Neural-network predictions for real and hypothetical materials (not first-principles results):

Compound & Space group & System & Theory & Result \\
\hline
Ba$_{8}$CuGa$_{2}$ & #12 & - & ML-r²SCAN & root-mean-square Fermi velocity 2.19 ×10⁵ m/s \\
Hf2FeInN & P4/mmm, #123 & - & ML-r²SCAN & mean atomic volume 15.5 Å^3/atom \\
BaThMg4 & P6/mmm & - & ML-r²SCAN & optical reflectivity R at 550 nm 65.1 % \\
Mg2Ge3O8 & C2/m & at 300 K & ML-r²SCAN & phononic part of the thermal conductivity 18.4 W m⁻¹ K⁻¹ \\